Estimated by a model fitted to DFT

tantalum(V) nitride (001) with a thallium (10-10) overlayer / surrogate r2SCAN+rVV10 (remark: this method failed a lab check: work of separation) / W_sep: 0.93 J/m²